Approximate values from a learned model for possibly hypothetical materials

ML-DFT-r2SCAN gives the (12-1) facet of InSr<sub>2</sub>SbO<sub>6</sub> in P2<sub>1</sub>/c, monoclinic an ionization energy of 6.1 eV. ML-DFT-r2SCAN predicts that Al<sub>8</sub>Zn<sub>3</sub>Y<sub>3</sub> in Immm, orthorhombic has a plasma frequency ω<sub>p</sub> of 3.8 eV. ML-r2SCAN+rVV10 predicts that a nickel monoaluminide (110)/yttrium orthosilicate (−111) stack (remark: this method failed a lab check) has an interfacial cleavage energy of 1.1 J m-2. ML-HSE06 with spin–orbit coupling predicts that Al0.6875Ga0.3125N/Mg0.3125Zn0.6875O on MgO(0001) (remark: this method failed a lab check) has a conduction band lineup (Mg<sub>0.3125</sub>Zn<sub>0.6875</sub>O measured from Al<sub>0.6875</sub>Ga<sub>0.3125</sub>N) of -0.8 eV. ML-DFT-r2SCAN predicts that the (001) facet of CoMnTi<sub>4</sub> in P4/mmm, tetragonal has a meta-GGA (r2SCAN) adsorption energy for *O of -3.4 eV. ML-r2SCAN with HSE06's shift predicts that a-Al<sub>2</sub>O<sub>3</sub>–La<sub>2</sub>O<sub>3</sub>–GeO<sub>2</sub> (75.7 mol% Al<sub>2</sub>O<sub>3</sub>, 11.2 mol% La<sub>2</sub>O<sub>3</sub>, 13.1 mol% GeO<sub>2</sub>) (remark: a learned potential made the glass; this method failed a lab check) has a predicted Tauc gap energy E<sub>T</sub> of 5.9 eV. ML-r2SCAN+rVV10 gives the (11-1) surface of NaNdBr4 in P-1 (remark: 4f levels left out) an ionization energy of 7.3 eV. ML-DFT-HSE06 gives the N<sub>S</sub> defect in Ga<sub>2</sub>TeS<sub>4</sub> in I4/m, tetragonal (remark: further charges may be stable) a (0/1-) level relative to the valence band maximum of 0.5 eV. ML-DFT-r2SCAN gives the (110) facet of ThAcGe<sub>3</sub> in Pm-3n, cubic a WF of 3.5 eV. ML-r2SCAN+rVV10 gives the (101) facet of Cd<sub>4</sub>BaNa<sub>2</sub> in I4/mmm, tetragonal a WF of 2.8 eV. ML-r2SCAN+rVV10 with HSE06 band edges predicts that interstitial S in Ra2MnS3 in Pnma (remark: further charges may be stable) has a (0/1-) level relative to the valence band maximum of 2.0 eV. ML-DFT-r2SCAN predicts that the (110) surface of Ba2Si3O8 in C2/m has a surface energy per unit area of 0.5 J m-2.